Formula  Symmetry  System  Method  Remark  Result
Pd3Hf on hafnium oxide, interfacial oxygen 7 nm⁻²  -  -  ML-DFT-r2SCAN  a learned potential made the glass  unrelaxed work of separation 3.9 J/m²
W3As4Se12  P31m  -  ML-HSE06 with spin-orbit coupling where it matters, over all directions  -  mean electron mass 0.6 m_e
CaPrLu2Ni2B12(1 1 1) slab  I4/mmm  -  ML-RPBE  -  adsorption energy of CO by RPBE -1.6 eV
YOF  R-3m  C on O's site  ML-r²SCAN with HSE06 band edges  further charges may be stable  transition level above valence band (0/-1) 3.5 eV
CoIr2(1 1 6) slab  I41/amd  -  ML-DFT-r2SCAN  -  adsorption energy of H2O by r2SCAN -0.6 eV
La2CuSbS5  Pnma  Cu_La + La_Cu antisite pair, charge: 0  ML-DFT-r2SCAN  -  energy to exchange two nearby atoms 2.4 eV
F-43m NiMnSb(110) on P21/c La2SiO5(100)  -  -  ML-r²SCAN+rVV10 with HSE06 band edges  this method failed a lab check  electron barrier 2.6 eV
amorphous Zr54H24C22 at 1.970 g/cm³  -  -  ML-r²SCAN+rVV10  a learned potential made the glass  formation energy -0.4 eV/atom
ZrIr3 deposited on 6H-SiC(0001)  -  -  ML-DFT-r2SCAN  -  interface energy 1.3 J/m²
(SiO2)0.679(Sc2O3)0.132(Ta2O5)0.126(MgO)0.063 glass  -  -  ML-DFT-r2SCAN  a learned potential made the glass  formation energy -3.1 eV/atom
palladium(001)/scandium oxide (110) (bixbyite type) stack  -  -  ML-r²SCAN+rVV10  this method failed a lab check  work of separation 1.4 J/m²
Ba2Sr2Cl3OF3  P63mc  -  ML-r²SCAN+rVV10  -  shear modulus 22 GPa
Rh  Fm-3m  dilute Ta solute  ML-DFT-r2SCAN  -  heat of solution from its element -2.3 eV
LaPt2Ge2(1 0 2) slab  I4/mmm  -  ML-DFT-PBEsol  -  work function 3.8 eV
HfxSi1−xO2 (x = 0.9)/4H-SiC  -  -  ML-r²SCAN with hybrid band edges  a learned potential made the glass; this method failed a lab check  electron barrier 1.1 eV
Zn2SnGeN4  Pmn21  In on Sn's site  ML-DFT-HSE06  further charges may be stable  transition level above valence band (+1/0) 0.0 eV
La2Co2PIO10  C2/c  -  ML-r²SCAN+U+rVV10  -  hole mass 9 m_e
Zr2Cu on ZnSe(001)  -  -  ML-DFT-r2SCAN  -  interface energy -0.5 J/m²
Cs4Tl2Te3I12Br2Cl4  P-42m  -  ML-r²SCAN+rVV10  -  hole mass 1.1 m_e
NbPt2Ni2C  I4/mmm  -  ML-DFT-PBEsol  -  phonon-limited resistivity at 300 K 33 μΩ cm
Ba2Ca(BO3)2  C2/m  N incorporated on the O sublattice  ML-DD-RSH-CAM  further charges may be stable  transition level above valence band (0/-1) 4.4 eV
BeGa2N2(10-13) slab  P3m1  -  ML-r²SCAN+rVV10  -  ionization energy 4.8 eV
tungsten(110)/sodium tantalate (120) (orthorhombic perovskite type) stack  -  -  ML-r²SCAN+rVV10 with HSE06 band edges  -  electron barrier 0.1 eV
ScAsS3  Pnma  Sb on S's site, in the growth that favours it most  ML-r²SCAN+rVV10 with HSE06 band edges  further charges may be stable  formation energy with Fermi level in mid gap 1.7 eV